According to ML-r2SCAN+rVV10, the (11-23) surface of Pd15As2 (space group R-3) has a surface energy γ of 1.75 J/m^2.
According to ML-r2SCAN+D3, amorphous Se0.51Sb0.35As0.14 (remark: a learned potential made the glass) has a per-atom formation energy of -0.12 eV/atom.
At the ML-r²SCAN level, amorphous SiO2/HfO2 with an oxide layer of 75% V and 25% Th (remark: a learned potential made the glass; this method failed a lab check; the HfO2 is largely crystalline) shows a threshold-voltage change (ΔV_TH) of -0.238 V.
At the ML-r2SCAN+rVV10 with HSE06 band edges level, Cm B4C(010) on Pna21 MgGeN2(010) shows a VBO (B4C relative to MgGeN2) of 1.26 eV.
At the ML-r²SCAN level, Nb3In (space group P63/mmc) shows an average linear thermal expansion coefficient at 300 K of 7.7 ppm/°C.
According to ML-r2SCAN+rVV10, a stack of two CrSe2O5(OH) monolayers (remark: this method failed a lab check) has a reversible work of separation per unit interface area of 0.410 J/m^2.
According to an ML model of a learned potential, amorphous Al50Sr28As22 oxide has a ρ of 3.55 g/cc.
At the ML-r²SCAN level, Y2O(CN2)2 (space group C2/c) shows an average electron effective mass of 1.55 m_e.
At the ML-r²SCAN level, Pb3Ni deposited on amorphous SiO2 (remark: a learned potential made the glass) shows an unrelaxed W_sep of 0.04 J/m^2.
At the ML-r²SCAN level, strontium zincate (space group R-3m) shows a Tr(κ_L)/3 of the isotopically pure material at 300 K (BTE, r2SCAN functional) of 9.0 W/(m·K).
At the ML-TASK level, La2YMoO3N3 (space group P21) shows a predicted bandgap of 2.62 eV.
At the ML-r2SCAN with hybrid band edges level, amorphous Si2B2O7 on a 1L-WSe2 substrate (remark: a learned potential made the glass; this method failed a lab check) shows a conduction band offset (Si2B2O7 minus WSe2) of 2.71 eV.
According to ML-r²SCAN, the (30-31) surface of Ca8Ge3As10 (space group P6/mmm) has a DFT-r2SCAN adsorption energy of atomic fluorine of -1.89 eV.
At the ML-r2SCAN+rVV10 with HSE06 band edges level, an In-on-Cd substitution in CdSnAsP (space group I212121) (at the chemical potential limit most favorable to the defect) (remark: further charges may be stable) shows a defect formation energy at mid-gap of -0.08 eV.
At the ML-r2SCAN+rVV10 level, bilayer AsTiO4(OH) (remark: this method failed a lab check) shows a reversible work of separation per unit interface area of 0.424 J/m^2.
At the ML-r2SCAN+rVV10 level, V8N(100) (P42/mnm)/C(100) (Fd-3m) (remark: this method failed a lab check) shows a work of separation (WoS) of 6.03 J/m^2.